GeS monolayer/Co (0001) interface | ML-r2SCAN+rVV10 | ideal work of separation (unrelaxed) 2.47 J m-2
Bi₂Se₃ monolayer/PdTe₂ interface | ML-r2SCAN+rVV10 | ideal work of separation (unrelaxed) 0.30 J m-2
monolayer MoS2 on Fe(100) | ML-r2SCAN+rVV10 | ideal work of separation (unrelaxed) 1.57 J m-2
MoS₂ monolayer/1T-TaS₂ interface | ML-r2SCAN+rVV10 | ideal work of separation (unrelaxed) 0.31 J m-2
monolayer ZrSe2 on Cu3Au(111) | ML-r2SCAN+rVV10 | ideal work of separation (unrelaxed) 0.89 J m-2
SnSe monolayer/Cu₃Au (111) interface | ML-r2SCAN+rVV10 | ideal work of separation (unrelaxed) 1.01 J m-2
GeS monolayer/CoSi₂ (111) interface | ML-r2SCAN+rVV10 | ideal work of separation (unrelaxed) 1.18 J m-2
MoSSe monolayer (S side down)/Al (100) interface | ML-r2SCAN+rVV10 | ideal work of separation (unrelaxed) 0.49 J m-2
PtSe₂ monolayer/Co (101̄0) interface | ML-r2SCAN+rVV10 | ideal work of separation (unrelaxed) 1.63 J m-2
monolayer ZrS2 on Ag(100) | ML-r2SCAN+rVV10 | ideal work of separation (unrelaxed) 0.88 J m-2
α-In₂Se₃ monolayer (octahedral In down)/1T-TaS₂ interface | ML-r2SCAN+rVV10 | ideal work of separation (unrelaxed) 0.26 J m-2
ZrS₂ monolayer/HfSiS interface | ML-r2SCAN+rVV10 | ideal work of separation (unrelaxed) 0.27 J m-2
BiOBr monolayer/AuAl₂ (111) interface | ML-r2SCAN+rVV10 | ideal work of separation (unrelaxed) 0.33 J m-2
monolayer WSe2 on ZrSiS | ML-r2SCAN+rVV10 | ideal work of separation (unrelaxed) 0.31 J m-2
monolayer HfSe2 on Al(110) | ML-r2SCAN+rVV10 | ideal work of separation (unrelaxed) 0.64 J m-2
SnSe₂ monolayer/ZrN (100) interface | ML-r2SCAN+rVV10 | ideal work of separation (unrelaxed) 2.42 J m-2
monolayer GaSe on Au(111) | ML-r2SCAN+rVV10 | ideal work of separation (unrelaxed) 0.50 J m-2
WSSe monolayer (Se side down)/Rh (111) interface | ML-r2SCAN+rVV10 | ideal work of separation (unrelaxed) 1.23 J m-2
WSSe monolayer (Se side down)/Cu₃Au (111) interface | ML-r2SCAN+rVV10 | ideal work of separation (unrelaxed) 0.65 J m-2
ZrNCl monolayer/PdBi₂ interface | ML-r2SCAN+rVV10 | ideal work of separation (unrelaxed) 0.29 J m-2
α-In₂Se₃ monolayer (tetrahedral In down)/Co (101̄0) interface | ML-r2SCAN+rVV10 | ideal work of separation (unrelaxed) 3.02 J m-2
monolayer Bi2Se3 on Al(110) | ML-r2SCAN+rVV10 | ideal work of separation (unrelaxed) 1.12 J m-2
ZrSe₂ monolayer/Hf (0001) interface | ML-r2SCAN+rVV10 | ideal work of separation (unrelaxed) 2.40 J m-2
MoTe₂ monolayer/HfSiS interface | ML-r2SCAN+rVV10 | ideal work of separation (unrelaxed) 0.32 J m-2
BiOI monolayer/AuAl₂ (111) interface | ML-r2SCAN+rVV10 | ideal work of separation (unrelaxed) 0.34 J m-2
antimonene monolayer/Pt (111) interface | ML-r2SCAN+rVV10 | ideal work of separation (unrelaxed) 2.00 J m-2
MoSSe monolayer (Se side down)/Ti₂CCl₂ interface | ML-r2SCAN+rVV10 | ideal work of separation (unrelaxed) 0.29 J m-2
SnS₂ monolayer/Cr (100) interface | ML-r2SCAN+rVV10 | ideal work of separation (unrelaxed) 8.19 J m-2
Bi₂Se₃ monolayer/graphite interface | ML-r2SCAN+rVV10 | ideal work of separation (unrelaxed) 0.27 J m-2
monolayer InSe on Bi(01-12) | ML-r2SCAN+rVV10 | ideal work of separation (unrelaxed) 0.29 J m-2
α-In₂Se₃ monolayer (tetrahedral In down)/Ni (100) interface | ML-r2SCAN+rVV10 | ideal work of separation (unrelaxed) 3.63 J m-2
monolayer α-In2Se3 (tetrahedral In down) on Pd(111) | ML-r2SCAN+rVV10 | ideal work of separation (unrelaxed) 1.19 J m-2